Machine-learning estimates, not calculations

With ML-HSE06, we obtain for vacancy-assisted diffusion of substitutional hydrogen on carbon sites in SiC (space group P63mc) (4H, q = +1) a migration barrier of 2.67 eV.
With ML-estimated HSE06, we obtain for the sodium-vacancy pair (Na_i–Va_S) in 2H-MoS2 (space group P63/mmc) (remark: shallow levels aren't counted) a (0/1+) CTL above the VBM of 0.34 eV.